Estimated by a model fitted to DFT

When CrB(021) on a LaMg2(110) substrate is calculated with ML-r2SCAN+rVV10, the separation work is 3.92 J m⁻².

We ran ML-r2SCAN+rVV10 on Ti3AlC(100) on a Ti3AlN(111) substrate and found that its separation work is 3.71 J m⁻².

We ran ML-r2SCAN+rVV10 on MoP(0001) on a TaRu(110) substrate and found that its separation work is 5.5 J m⁻².

When SrCuAs(10-10) on a SrTiO3(100) substrate is calculated with ML-r2SCAN+rVV10, the separation work is 0.83 J m⁻².

We ran ML-r2SCAN+rVV10 on Gd2BiO2(101) on a LaGa2(0001) substrate and found that its separation work is 2 J m⁻².

When WP2(021) on a TbHg(100) substrate is calculated with ML-r2SCAN+rVV10, the separation work is 3.46 J m⁻².

We ran ML-r2SCAN+rVV10 on Fm-3m Al(110) on I-4 Zr3Te(100) and found that its separation work is 2.74 J m⁻².

When LaAsTe(001) on a Ba2Bi2O5(100) substrate is calculated with ML-r2SCAN+rVV10, the separation work is 1.29 J m⁻².

We ran ML-r2SCAN+rVV10 on Pm-3m HoHg(110) on Pmc21 AlInN2(100) [wurtzite (11-20)] (remark: this method failed a lab check: work of separation) and found that its separation work is 2.43 J m⁻².

When Nb(100) on a Pt(110) substrate is calculated with ML-r2SCAN+rVV10, the separation work is 5.88 J m⁻².

We ran ML-r2SCAN+rVV10 on LaMg(110) on a Hf3Te2(001) substrate and found that its separation work is 1.12 J m⁻².

When Cu2SnTe3(010) on a Nb3Sn(110) substrate is calculated with ML-r2SCAN+rVV10, the separation work is 2.84 J m⁻².

When TmIn3(110) on a Ba2ZnAs2(010) substrate is calculated with ML-r2SCAN+rVV10 (remark: this method failed a lab check: work of separation), the separation work is 0.87 J m⁻².

We ran ML-r2SCAN+rVV10 on trigonal SiO2(10-10) on a KYS2(10-14) substrate and found that its separation work is 1.25 J m⁻².

We ran ML-r2SCAN+rVV10 on AlGa3N4(010) [wurtzite (11-20)] on a HfO2(010) [Pbca] substrate and found that its separation work is 4.12 J m⁻².

We ran ML-r2SCAN+rVV10 on VNi3(001) on a V2B3(010) substrate and found that its separation work is 5.12 J m⁻².